Estimates, from a fitted model

For each compound: ML-estimated Young modulus [gigapascals]; ML-estimated melting temperature T_m [kelvin]; ML-estimated formation enthalpy [eV/atom]; ML-estimated shear modulus [gigapascals]
H3Sn5SN3 is 45 722 -0.12 17.8
AsClO is 24 422 -1.1 9.7
Sb0.6Pd0.4 is 100 1025 -0.42 33.8
B0.01C0.99 is 1100 2280 -0.02 494
Cu3H12O12N8 is 29 438 -0.37 10.9
K2TiSe3 (C2/m) is 29 1055 -1.4 10.9
Al9NiAs is 110 1018 -0.24 41.9
FePCu2 is 140 1162 -0.21 53